Surrogate-model predictions

Within estimated r2SCAN meta-GGA, migration of the He interstitial in Ga2O3 (C2/m) (β-phase, q = 0) is found to have a migration barrier of 0.38 eV.